According to ML-r²SCAN+rVV10, rhombohedral Bi4Sn3Mn (R3m, rhombohedral) has a square root of the mean-square Fermi velocity of 5.68 ×10⁵ m/s. At the ML-DFT (r2SCAN) level, TaPdRhSe4 (Cm) shows a square root of the mean-square Fermi velocity of 2.35 ×10⁵ m/s. At the ML-DFT (r2SCAN) level, trigonal Ir5Mn (P-3m1, trigonal) shows a square root of the mean-square Fermi velocity of 4.49 ×10⁵ m/s. At the ML-DFT (r2SCAN) level, orthorhombic InSr6Ge2 (Imma, orthorhombic) shows a square root of the mean-square Fermi velocity of 2.74 ×10⁵ m/s. At the ML-DFT (r2SCAN) level, cubic Ba3W3N (Fd-3m, cubic) shows a square root of the mean-square Fermi velocity of 2.46 ×10⁵ m/s. At the ML-DFT (r2SCAN) level, monoclinic Pd3Ru4 (C2/m, monoclinic) shows a square root of the mean-square Fermi velocity of 3.76 ×10⁵ m/s. According to ML-DFT (r2SCAN), trigonal RhPd4Be6O (P-3m1, trigonal) has a square root of the mean-square Fermi velocity of 6.84 ×10⁵ m/s. At the ML-DFT (r2SCAN) level, monoclinic Ru2V4Ge3In3 (C2/c, monoclinic) shows a square root of the mean-square Fermi velocity of 1.70 ×10⁵ m/s. At the ML-DFT (r2SCAN) level, hexagonal In3Ir2Ba (P6/mmm, hexagonal) shows a square root of the mean-square Fermi velocity of 4.96 ×10⁵ m/s. At the ML-r²SCAN+rVV10 level, orthorhombic Mo2Sb3P2 (Amm2, orthorhombic) shows a square root of the mean-square Fermi velocity of 3.30 ×10⁵ m/s. According to ML-DFT (r2SCAN), hexagonal Mn3VTa2 (P63/mmc, hexagonal) has a square root of the mean-square Fermi velocity of 1.65 ×10⁵ m/s. According to ML-DFT (r2SCAN), tetragonal Ga5AuY (P4/mmm, tetragonal) has a square root of the mean-square Fermi velocity of 8.8 ×10⁵ m/s.